Estimates, from a fitted model

For each compound: ML-estimated elastic constant C11 [gigapascals]; ML-estimated thermal conductivity [W/(m K)]; ML-estimated formation enthalpy [eV atom⁻¹]; ML-estimated bulk modulus K [gigapascals]
Co3Ge | 280 25.4 -0.13 192
tetragonal CCl2Co2Lu (I4/mmm) | 150 3.01 -1.0 53
Be22S | 280 62 -0.12 121
cubic Cu0.95Ru0.05 (Fm-3m) | 180 93 0.06 147
B12Mn | 470 39.2 -0.14 223
Sc0.86Nb0.14Cr2 | 200 16.1 -0.01 138
V0.87Cr0.13 | 250 32.0 -0.03 165
Cu0.61Nb0.39 | 240 47.8 0.00 162
Cu0.91Au0.09 (Fm-3m) | 180 234 -0.02 148
tetragonal CuP (I41md) | 150 21.7 -0.12 101
Ca0.8Ba0.2MoF6 | 51 2.04 -3.2 22.2
Zr0.99Ti0.01C0.87 | 450 29.1 -1.1 213
As12CeFe4PTi | 250 3.70 -0.49 126
YbZn3 | 110 28.2 -0.33 64
Zn22Cu3Rh4 | 180 39.7 -0.28 116
Mo3Sb5.13Te1.87 | 180 4.27 -0.18 108